Surrogate-model predictions

When the monoclinic Ga4GeO8(001)/rhombohedral AlF3(01-12) interface is calculated with estimated r2SCAN+rVV10, the work of separation is 0.87 J m-2.
We ran estimated r2SCAN+rVV10 on Fm-3m PbS(110) on Pm-3m CsCl(110) and found that its work of separation is 0.47 J m-2.
We ran estimated r2SCAN+rVV10 on R-3m Bi4Se3(0001) on Fm-3m HfN(100) and found that its work of separation is 1.44 J m-2.
When the pyrochlore Bi2Ru2O7(111)/hexagonal SrIn2P2(0001) interface is calculated with estimated r2SCAN+rVV10 (remark: this method failed a lab check: work of separation), the work of separation is 1.99 J m-2.
We ran estimated r2SCAN+rVV10 on the monoclinic Sr2Ru3O10(100)/tetragonal CoSn2(101) interface and found that its work of separation is 1.22 J m-2.
When P4132 Mo3Al2C(100) on Pnma TiSi(110) is calculated with estimated r2SCAN+rVV10, the work of separation is 3.51 J m-2.
When the tetragonal Sn(110)/trigonal BaMg2Bi2(0001) interface is calculated with estimated r2SCAN+rVV10 (remark: this method failed a lab check: work of separation), the work of separation is 0.77 J m-2.
When the cubic TiIr3(110)/cubic ErAuSn(110) interface is calculated with estimated r2SCAN+rVV10 (remark: this method failed a lab check: work of separation), the work of separation is 3.79 J m-2.